Neither calculated nor measured, every value below is a machine-learned model's estimate of what the named method would find. Some random noise has been added.

What does ML-estimated HSE06 give for the binding energy (positive if they attract) (between neutral defects) of the Clᵢ–Sb(S) pair in tungstenite (tungsten disulfide) (#194)? about 0.4 eV.
In the ML-estimated HSE06 description of a pair made of a substitutional As impurity at the C site and Pd in an interstitial position (As$_{C}$–Pd$_{i}$) in 4H-SiC (#186), the binding energy (positive if they attract) (between neutral defects) is 1.2 eV.
The table lists the ML-estimated HSE06 binding energy (positive if they attract) (between neutral defects) for Bᵢ–Cᵢ in hexagonal La₂O₃ as 4.7 eV.
The binding energy (neutral pair from neutral constituents, positive = bound) that ML-estimated HSE06 assigns to Sb on O's site next to interstitial O in bixbyite In2O3 (Ia-3) is about 2.57 eV.
Evaluating the binding energy (positive if they attract) (between neutral defects) for a pair made of an interstitial hafnium atom and substitutional hafnium on the yttrium site in cubic O₃Y₂ (Ia3̄, no. 206) with ML-estimated HSE06 gives 0.1 eV.
In ML-estimated HSE06, the binding energy (positive if they attract) (between neutral defects) associated with a C interstitial paired with substitutional N on the P site in zinc-blende GaP (F-43m) is about 2.0 eV.
Density functional theory with ML-estimated HSE06 puts the binding energy of the complex for neutral pair from neutral constituents (> 0 is attractive) for a Ga-on-Sc substitution paired with a Re-on-Sc substitution (Ga(Sc)–Re(Sc)) in cubic scandium(III) oxide (Ia-3) at 0.36 eV.
The ML-estimated HSE06 number for the association energy for neutral pair from neutral constituents (> 0 is attractive) of the complex formed by an interstitial aluminum atom and an oxygen interstitial in quartz-type GeO2 is about 5.31 eV.
In the case of Cr on B's site next to vanadium on B's site in BN (F-43m), the E_bind (neutral pair from neutral constituents, isolated defects minus complex) from ML-estimated HSE06 is 0.7 eV.
Our ML-estimated HSE06 estimate of the pair binding energy (neutral pair from neutral constituents, positive if bound) for the Zn-Ag pair (Zn$_{Si}$–Ag$_{i}$) in HfSiO$_4$ (I4$_1$/amd) is 6.2 eV.
For a system consisting of Si on N's site next to interstitial Ta in h-BN (P63/mmc), the ML-estimated HSE06 binding energy (positive if they attract) (between neutral defects) is about 3.7 eV.
Checked the ML-estimated HSE06 Eb (energy released on pairing) for neutral defects for the complex formed by a N-for-S substitution and an Au interstitial in 2H-MoS2 (No. 194) and got about 1.65 eV.
The pair binding energy (neutral defects, energy cost of separating the pair) for a N-for-O substitution adjacent to Pd in an interstitial position in alpha-quartz SiO2, according to ML-estimated HSE06, is about 5.04 eV.
Checked the ML-estimated HSE06 binding energy (positive if they attract) (between neutral defects) for Bi at the O position complexed with Zr at the Al position (Bi_O–Zr_Al) in θ-Al2O3 and got 2.64 eV.
If you need the pair binding energy (neutral pair from neutral constituents, positive if bound) for the carbon–fluorine complex (C$_\text{O}$–F$_\text{O}$) in O$_4$SiZr (I4$_1$/amd), ML-estimated HSE06 gives 3.66 eV.
Entry for the carbon–zinc complex (C_i–Zn_i) in 2H-WS2: ML-estimated HSE06 pairing energy (neutral pair from neutral constituents, isolated defects minus complex) = 1.4 eV.
Estimated E$_{bind}$ (energy cost of separating the pair) for neutral pair from neutral constituents for the Mo–Nb complex ($\mathrm{Mo_{i}}$–$\mathrm{Nb_{Ga}}$) in CuAu-I ordered In$_{0.5}$Ga$_{0.5}$As (atomically ordered alloy) (ML-estimated HSE06): about 1.65 eV.
